Formula; Space group; Case; Theory; Remark; Result
LuAu; Pnma, orthorhombic; -; an ML model of the bands' velocities (r2SCAN, with PBEsol's spin-orbit correction); -; plasma energy ħω_p (r2SCAN) 3.47 eV
AcNiO2; C2, monoclinic; -; ML-DFT (r2SCAN); -; predicted energy gap 0.41 eV
Ca3GeSe5; R3m, rhombohedral; -; ML-DFT (r2SCAN); -; total (electronic + ionic) dielectric constant 12.8
In7GaO12; C2/c, monoclinic; Cl replacing O; ML-r2SCAN with HSE06 band edges; further charges may be stable; charge-state transition level (+1/0) referenced to the VBM 2.66 eV
SrCa2AlF8; Pmmm, orthorhombic; -; ML-r2SCAN+U; -; ΔEf -3.92 eV atom⁻¹
β-Ga2O3/β-AlGaO3 on β-Al0.75In0.5Ga0.75O3(−201); -; -; an ML model of a dielectric-dependent hybrid + SOC; this method failed a lab check; VBO (β-Ga2O3 − β-AlGaO3) 0.16 eV
aluminum zirconium oxide glass (Zr/(Al+Zr) = 0.17); -; -; ML-DFT (r2SCAN); a learned potential made the glass; static relative permittivity εr 11.0
Ti3RhSb7(100) slab; Pnma, orthorhombic; -; ML-RPBE; -; DFT-RPBE CO adsorption energy -1.17 eV
Li3PuSe3; R-3, rhombohedral; -; ML-DFT (r2SCAN); -; modulus of rigidity 22.7 GPa
Hf6Pd7Sn16; Fm-3m, cubic; neutral Pd vacancy, Pd-rich growth conditions; ML-DFT (r2SCAN); -; energy of formation 0.89 eV
K14Cd2O9; P-3, trigonal; O vacancy, Δμ at the growth limit of lowest defect ΔHf; ML-r2SCAN with HSE06 band edges; further charges may be stable; ΔHf (EF = E_VBM + Eg/2) 0.55 eV
YCo4B5P12O31F24; P-4, tetragonal; -; ML-r2SCAN+U+rVV10; -; CBM effective mass 48 m_0
C4H7N3O4S; P2_1/c, monoclinic; -; ML-r2SCAN0; -; total (electronic + ionic) dielectric constant 3.98
La5V5O14; P1; -; ML-r2SCAN+U; -; predicted energy gap 0.57 eV
Li5AgSb2; P-4m2; (110) surface, from the bulk band edges; ML-DFT (r2SCAN); -; ionization energy 3.39 eV
Ge-Al-Y-O-N glass (cation ratio Ge:Al:Y = 61:24:15, N/(N+O) = 0.1); -; -; ML-r2SCAN with HSE06's shift; "a learned potential made the glass; this method failed a lab check"; predicted Tauc optical gap 4.30 eV
Cu3Au(111)/AlN(11−20); -; -; ML-r2SCAN+rVV10; this method failed a lab check; separation work 1.70 J/m²
LiOsB2; I-4m2, tetragonal; -; ML-r2SCAN, quasi-harmonic to first order; -; direction-averaged linear expansion coefficient αL(300 K) computed with the r2SCAN functional 7.5 ×10⁻⁶ K⁻¹
KTaO3/SrZr0.75Ge0.25O3, strained to GdScO3 (001); -; -; an ML model of a dielectric-dependent hybrid + SOC; this method failed a lab check; VBO (KTaO3 − SrZr0.75Ge0.25O3) 0.18 eV
CsCl3(010) slab; Pnma, orthorhombic; -; ML-RPBE; -; Ead of H using RPBE 0.58 eV
Be2SiON2(100) slab; I-4m2, tetragonal; -; ML-DFT (r2SCAN); -; surface energy 2.65 J/m²
CaNb2O6 (calcium metaniobate); Pnma, orthorhombic; -; ML-DFT (r2SCAN); -; mean linear CTE at 300 K 8.9 ×10⁻⁶ K⁻¹
amorphous SiO2–crystalline V3Nb interface; -; -; ML-DFT (r2SCAN); a learned potential made the glass; unrelaxed Wad 2.87 J/m²
NaNbO3/Ca0.5Pb0.5Hf0.25Ge0.75O3, strained to PbHfO3 (001); -; -; an ML model of a dielectric-dependent hybrid + SOC; this method failed a lab check; VBO (NaNbO3 − Ca0.5Pb0.5Hf0.25Ge0.75O3) -0.53 eV